According to ML-r²SCAN, the (01-1) surface of CrO2 (P-1) has a WF of 6.46 eV.